Machine-learning estimates, not calculations

crystal & theory & W$_{sep}$ [J m⁻²] \\
\hline
tetragonal TaP(001)/orthorhombic MoP$_2$(111) interface & ML-r2SCAN+rVV10 & 4.4 \\